Surrogate-model predictions

| Formula | Functional | Work of separation [J m⁻²] |
|---|---|---|
| P63/mmc Ti3Al(0001) on Imma BaAg2(011) | ML-predicted r²SCAN+rVV10 | 1.93 |